All results below come from a machine-learned surrogate that estimates what the named method would give; none is a calculation or measurement. Some random noise has been added.

The ML-hybrid DFT (HSE06) number for the binding energy Eb (positive means attraction) for neutral pair from neutral constituents of a carbon–tantalum defect pair (C_Si–Ta_i) in diamond cubic silicon (Fd-3m) is 0.3 eV.
With exchange and correlation described by ML-DFT (r2SCAN), the relaxed interfacial work of separation for B-ended aluminium diboride-type TaB₂(0001) covered first with an amount of B equivalent to 1/3 ML and then with Al(111) (remark: not checked against measurements) is about 1.80 J m⁻².
The predicted total cluster binding energy for a vacancy with one Al and one Ga on neighbouring lattice sites in diamond cubic Si (Fd-3m) (remark: all defects neutral), using ML-hybrid DFT (HSE06), is about 2.8 eV.
The short answer is that the ML-hybrid DFT (HSE06) E_bind (energy cost of separating the pair) for neutral pair from neutral constituents for the (N_Ge + Ta_Si) complex in zinc blende Si₀.₅Ge₀.₅ (F-43m, cubic, alloy in an ordered configuration) is about 2.77 eV.
If ML-hybrid DFT (HSE06) is used for the vacancy-Ag pair (Va_Si–Ag_Si) in Si (silicon), the resulting pair binding energy (neutral defects, isolated defects minus complex) is about 2.1 eV.
The ML-DFT (r2SCAN) functional places the solute segregation energy (energy with the dopant at its preferred interface site less that with it in the semiconductor) for an interface between Sc and Ge(110) containing an extra Ag atom between lattice sites (remark: an idealized interface) at about -2.71 eV.
System: O on N's site next to Re on Si's site in beta-Si3N4 (P63/m); functional: ML-hybrid DFT (HSE06); binding energy (neutral pair from neutral constituents, isolated defects minus complex): 4.0 eV.
ML-DFT (r2SCAN) separation energy per unit area (after relaxation, impurity kept on the side that minimizes the energy) for the Nb(110)/HfO₂(1̄11) (baddeleyite type) junction incorporating 4.6 B atoms per square nanometre (remark: not checked against measurements): 1.44 J m⁻².
The predicted association energy for neutral defects (energy cost of separating the pair) for the (Wᵢ–Bᵢ) defect complex in ceria (CeO₂), using ML-hybrid DFT (HSE06), is 0.28 eV.
The association energy (neutral defects, > 0 is attractive) that ML-hybrid DFT (HSE06) assigns to the B_Ge–Nb_Ge center in zinc blende Si0.5Ge0.5 (F-43m, chemically ordered alloy) is 1.21 eV.
Modelling one Al atom in an interstitial position held at a dopant-vacancy complex of composition Ga3V in elemental silicon (remark: all defects neutral) with ML-hybrid DFT (HSE06), one finds that the interstitial trapping energy is 3.21 eV.
For the Sn(100)/TiSi₂(001) (C49 type) interface after the addition of 2.1 atoms of F per square nanometre (remark: not checked against measurements), the work of separation (relaxed, with the impurity staying on whichever surface gives the lower energy) expected from ML-DFT (r2SCAN) is 1.0 J m⁻².
The ML-DFT (r2SCAN) data give the dopant segregation energy (best interface site relative to the semiconductor interior, negative if the interface is preferred) for the Cl interstitial at the interface that SiGe(110) forms with V₅Si₃ (remark: an idealized interface) as about -2.77 eV.
